Machine-learning estimates, not calculations

{"compound": "GaN (gallium nitride)", "system": "Si–vacancy defect pair (Si_Ga–V_N)", "method": "ML-estimated HSE06 hybrid DFT", "pair binding energy for E_F = E_v + E_g/2 (isolated defects minus complex) [eV]": -0.93}
{"compound": "AlN (aluminum nitride)", "system": "P–Sc defect pair (P_N–Sc_Al)", "method": "ML-predicted HSE06 hybrid DFT", "remark": "shallow levels aren't counted", "(3+/4+) CTL above the VBM [eV]": 0.11}
{"compound": "monoclinic Ga₂O₃", "system": "Sr–Fe defect pair (Sr_Ga–Feᵢ)", "method": "ML-predicted HSE06 hybrid DFT", "remark": "shallow levels aren't counted", "(0/+) CTL above the VBM [eV]": 2.58}
{"compound": "InGaZnO₄ (indium gallium zinc oxide)", "space_group": "P2/m", "system": "Ag–Mg defect pair (Ag_Ga–Mg_Zn), an ordered alloy", "method": "surrogate HSE06 hybrid DFT", "pair binding energy for (Ag_Ga-Mg_Zn)⁻ formed from Ag_Ga⁻ + Mg_Zn⁰ (isolated defects minus complex) [eV]": 0.08}